Rough figures, taken from calculations and perturbed at random

beta-SiC, complex of B on the C site and B on the Si site (B_C–B_Si) | approximate HSE06 | (0/+) CTL above the VBM 0.23 eV
monoclinic HfO2, complex of Lu on the Hf site and Ti on the Hf site (Lu_Hf–Ti_Hf) | approximate HSE06 | pairing energy for Fermi level in the middle of the gap (> 0 is attractive) -0.11 eV